Ca4Cu3Ni [Pmm2, No. 25] was studied in ML-r2SCAN meta-GGA, where its ε_2 at 0.5 eV excluding the intraband (Drude) term equals 50.
Within ML-r2SCAN+rVV10, the (-132) surface of Rb4Mg2S5 [P1] (from the bulk band edges) is found to have an E_vac − E_CBM of 1.33 eV.
Within ML-r2SCAN meta-GGA, Ti2MnIr2S [P6_3/mmc, No. 194] is found to have a resistivity × MFP, worst axis of 25.8 ×10⁻¹⁶ Ω m².
Within ML-r2SCAN+rVV10, NaCa2Cd2Sb3 [Pnma] is found to have a predicted smallest same-k valence-to-conduction gap with SOC of 0.35 eV.